# Predictions of a model fitted to DFT (not first-principles results)

tetragonal CaRh2Sb2 in P4/nmm, No. 129, (100) facet by ML-RPBE => adsorption energy of H by RPBE -0.27 eV
AgNb4Te8 in F-43m, (100) surface by ML-RPBE => adsorption energy of CO by RPBE -0.69 eV
monoclinic Zr14Bi2As7C8 in Pm, No. 6, (11-1) facet by ML-RPBE => adsorption energy of C by RPBE 2.60 eV
orthorhombic Yb2GaGe in Amm2, No. 38, (001) facet by ML-RPBE => adsorption energy of Cl by RPBE -2.50 eV
trigonal SnLuS in P-3m1, No. 164, (01-13) facet by an ML model of the study of adsorption in HSE06 (starting from r2SCAN+rVV10's structures) => adsorption energy of O by HSE06 -0.82 eV
trigonal Zr3Cu6Bi4S8 in P-3m1, No. 164, (01-13) facet by ML-BEEF-vdW, on RPBE's structures => adsorption energy of OOH by BEEF-vdW 2.99 eV
tetragonal Ti16N15 in P4/mmm, No. 123, (100) facet by ML-DFT-r2SCAN => adsorption energy of H by r2SCAN -0.27 eV
tetragonal Pd5GeSb in P4/mmm, No. 123, (201) facet by ML-RPBE => adsorption energy of H by RPBE -0.32 eV
tetragonal Sc2HfAlP4 in P4/mmm, No. 123, (113) facet by an ML model of the study of adsorption in HSE06 (starting from r2SCAN's structures) => adsorption energy of CO by HSE06 -0.77 eV
cubic Co3Si2Mo3P in F-43m, No. 216, (110) facet by ML-RPBE => adsorption energy of H by RPBE -0.70 eV
orthorhombic La2ZnIn3 in Fmmm, No. 69, (115) facet by ML-RPBE => adsorption energy of H by RPBE -0.41 eV
orthorhombic NbGaSi in Cmcm, No. 63, (010) facet by an ML model of the study of adsorption in HSE06+D4 (starting from r2SCAN's structures) => adsorption energy of O by HSE06+D4 -0.01 eV
rhombohedral P4O10 in R3, No. 146, (10-11) facet by an ML model of the study of adsorption in HSE06+D4 (starting from r2SCAN's structures) => adsorption energy of CO by HSE06+D4 -0.81 eV
orthorhombic YCrO3 in Cmme, No. 67, (010) facet by ML-DFT-r2SCAN => adsorption energy of NH3 by r2SCAN -1.48 eV
orthorhombic MnSe in Pnma, No. 62, (101) facet by ML-RPBE => adsorption energy of O by RPBE 1.17 eV
Fe3Ru2Si3 in P63/mcm, (0001) surface by ML-RPBE => adsorption energy of O by RPBE -0.18 eV
Nb2Sc3 in Pmmn, (001) surface by ML-DFT-r2SCAN => adsorption energy of O by r2SCAN -3.71 eV
hexagonal Zr2SbN in P63/mmc, No. 194, (0001) facet by ML-RPBE => adsorption energy of OH by RPBE -1.93 eV
orthorhombic RhOB2 in Pmma, No. 51, (100) facet by an ML model of the study of adsorption in HSE06 (starting from r2SCAN's structures) => adsorption energy of OH by HSE06 -0.41 eV
KV3O8 in Pnma, (101) surface by an ML model of the study of adsorption in HSE06+D4 (starting from r2SCAN's structures) => adsorption energy of S by HSE06+D4 0.89 eV
La2Pt3 in Cmce, (010) surface by an ML model of the study of adsorption in HSE06 (starting from r2SCAN's structures) => adsorption energy of O by HSE06 -1.19 eV
trigonal Mn2Pd5Al in P3121, No. 152, (01-12) facet by ML-DFT-r2SCAN => adsorption energy of H by r2SCAN -0.49 eV
orthorhombic Co3SbAs8Pd2Pt2 in Pnma, No. 62, (010) facet by ML-DFT-r2SCAN => adsorption energy of O by r2SCAN 1.10 eV
monoclinic BaZn2Fe4O9 in P21/m, No. 11, (110) facet by ML-RPBE => adsorption energy of H by RPBE -1.01 eV
orthorhombic Sc2MnAl in Immm, No. 71, (112) facet by ML-RPBE => adsorption energy of O by RPBE -2.74 eV
monoclinic La6CoIn2 in C2/m, No. 12, (11-2) facet by an ML model of the study of adsorption in HSE06 (starting from r2SCAN's structures) => adsorption energy of H by HSE06 -1.00 eV
monoclinic Pd5S4 in P21/c, No. 14, (10-2) facet by ML-DFT-r2SCAN => adsorption energy of H by r2SCAN -0.19 eV
cubic Sr2Ga3As21Pd7Pt in Im-3, No. 204, (100) facet by ML-DFT-r2SCAN => adsorption energy of CH3 by r2SCAN 0.38 eV
monoclinic SrMg6Ga4Pd2 in P21/m, No. 11, (10-2) facet by ML-RPBE => adsorption energy of OH by RPBE -1.57 eV
orthorhombic ScIrIn2 in Cmcm, No. 63, (010) facet by an ML model of the study of adsorption in HSE06+D4 (starting from r2SCAN's structures) => adsorption energy of O by HSE06+D4 -1.21 eV
cubic BiPtS in P213, No. 198, (110) facet by ML-BEEF-vdW, on RPBE's structures => adsorption energy of CO by BEEF-vdW -1.10 eV
rhombohedral Gd4S3 in R-3m, No. 166, (01-18) facet by ML-RPBE => adsorption energy of H by RPBE -0.70 eV